Machine-learning estimates, not calculations

| crystal | theory | work of separation [J/m²] |
|---|---|---|
| P6/mmm YCu5(10-10) on Im-3m V(100) | ML-predicted r2SCAN+rVV10 | 3.36 |